Surrogate-model predictions

[estimated HSE06] cuprite Cu2O, C on Cu's site next to Lu on Cu's site: reaction energy gain for C_Cu(0) + Lu_Cu(+1) → C_Cu–Lu_Cu(+1) = 1.38 eV
[ML-HSE06] bixbyite In2O3 [Ia-3], Si on O's site next to interstitial O: charge-neutral pair binding energy = 2.8 eV